Approximate values from a learned model for known or invented materials (not calculations)

With ML-r2SCAN meta-GGA, we obtain for Rh₄NiZn₅HfLa₉ (space group P4/mmm, No. 123) an intrinsic resistivity at 300 K of 83 uOhm cm.
With ML-r2SCAN meta-GGA, we obtain for Ag2S2O7 (space group P-1) a ΔHf of -1.06 eV per atom.
With ML-r2SCAN and r2SCAN+rVV10, we obtain for Ba2Se2 (space group P-62m) a total (electronic + ionic) dielectric constant of 12.2.
With ML-r2SCAN+rVV10, we obtain for Sr₅As₂S₂ (space group Pmc2₁, No. 26) a bulk modulus of 41.6 GPa.
With ML-r2SCAN meta-GGA, we obtain for a-Si₀.₇Sr₀.₃O₁.₂₃₆N₀.₃₀₉ (remark: a learned potential made the glass) a form. energy of -2.64 eV per atom.
Calculations on amorphous Zr71Co29 oxide with ML-r2SCAN+rVV10 (remark: a learned potential made the glass) yield a mass density (ρ) of 5.55 g/cm3.
Calculations on YCu4Al8 (space group I4/mmm) with ML-r2SCAN meta-GGA (remark: without LO-TO splitting) yield an ω_max(Γ) of 385 cm^-1.
Calculations on Bi₆Mg₂ThNa₄Ba₃ (space group P42₁2, No. 90) with ML-HSE06 hybrid DFT yield a predicted bandgap energy of 0.83 eV.
With ML-r2SCAN meta-GGA, we obtain for Ga₂Al₂Ca₃P₆ (space group Cmmm, No. 65) an electronic part of the relative permittivity (εel) of 8.5.
With ML-r2SCAN+U, we obtain for Co₃FeK₃F₁₅ (space group Cmcm, No. 63) a predicted bandgap energy of 2.37 eV.
Calculations on AgSbN2 (space group I-42d) with ML-r2SCAN meta-GGA yield a ΔHf of 0.26 eV per atom.
With ML-r2SCAN with HSE06 band edges, we obtain for F on S's site in Hg2Ga2S5 (space group C2) (in the growth that favours it most) (remark: further charges may be stable) a formation energy (EF = Eg/2) of 0.41 eV.